# Machine-learning estimates for known or invented materials (not first-principles results)

[ML-r2SCAN] Cs3AuPb4 (space group Pmmn), (010) surface: IP = 1.9 eV
[ML-HSE06] (001)-oriented Bi2Si2O7 surface (space group C2/m), from the bulk band edges: IP = 4.9 eV
[ML-r²SCAN+rVV10] IrO2(101) (rutile structure)–In(101) interface (remark: this method failed a lab check): ideal work of separation (W_sep) = 2.1 J m-2
[ML-r²SCAN+U+rVV10] RbBiF4 (space group R-3m): bulk modulus B0 = 57 GPa
[ML-r²SCAN+U] Ba3LaScC3O12 (space group Pm), temperature: 300 K: isotope-pure lattice thermal conductivity (LTC) = 1.3 W/mK
[ML-r²SCAN+rVV10] (001)-oriented SbOCl3 surface (space group P-1), from the bulk band edges: IP = 8.3 eV
[ML-QSGW] ScMnBiO7 (space group Cmmm): estimated energy gap = 2.3 eV
[ML-r²SCAN with HSE06 band edges] CaMgGe (space group Pnma), calcium-site lanthanum, in the growth environment that most promotes this defect (remark: further charges may be stable): defect formation energy with EF halfway between the VBM and CBM = 0.3 eV
[ML-HSE06] Na2GaAgS4 (space group I-42d): optical permittivity ε_opt = 5.7
[ML-PBEsol with spin–orbit coupling] BaSn5 (space group P6/mmm): electrical resistivity at 300 K = 30 μΩ·cm
[ML-r²SCAN+rVV10 with HSE06 band edges] Hg4BeSe5 (space group I-4), hydrogen interstitial, in the growth environment that most promotes this defect (remark: further charges may be stable): defect formation energy with EF halfway between the VBM and CBM = 0.9 eV
[ML-r²SCAN+rVV10] amorphous Sb27Ge8Ga4Te61 (remark: a learned potential made the glass): gravimetric density = 5.7 g/cm³
[ML-r2SCAN] Zr23RuN12 (space group Pmm2): bulk modulus B0 = 179 GPa
[ML-r2SCAN] AgNbSe2 (space group P63/mmc), neutral Se vacancy, Se-rich: defect formation energy = 3.1 eV
[ML-HSE06] amorphous Al62Y20S18 oxide (remark: a learned potential made the glass): estimated band gap (tail states included) = 5.5 eV
[ML-r²SCAN+rVV10] Ra3Sr6Te2Se7 (space group P-31m): rigidity modulus = 24 GPa
[ML-r2SCAN] BaSrSi4 (space group P4/mbm): bulk modulus B0 = 49 GPa
[ML-r²SCAN+rVV10 with HSE06 band edges] cubic LaS(100) on top of cubic Bi4Si3O12(100) (remark: this method failed a lab check): n-type Schottky barrier = 1.5 eV
[ML-HSE06 with spin–orbit coupling] In0.3125Ga0.6875P/GaAs0.1875P0.8125 heterojunction on a (110) GaP substrate (remark: this method failed a lab check): band offset CBM(GaAs0.1875P0.8125) − CBM(In0.3125Ga0.6875P) = 0.2 eV
[ML-r²SCAN+rVV10] cubic MgPd(110) on hexagonal ZrNi3(10-10), fit 2 (remark: this method failed a lab check): separation work = 3.3 J m-2
[ML-r2SCAN] PdInSb (space group P42/mmc): rigidity modulus = 24 GPa
[ML-r²SCAN+rVV10 with HSE06 band edges] film of rhombohedral La4Ti3O12(01-12) on rhombohedral CaCN2(01-12): band offset VBM(La4Ti3O12) − VBM(CaCN2) = -1.1 eV
[ML-HSE06 with spin–orbit coupling] ZnSe/In0.4375Al0.5625As heterojunction on a (001) In0.375Al0.625As substrate (remark: this method failed a lab check): band offset VBM(ZnSe) − VBM(In0.4375Al0.5625As) = -0.5 eV
[ML-r²SCAN+rVV10] K4Sb2S5 (space group Cm): effective mass of electrons = 0.9 m0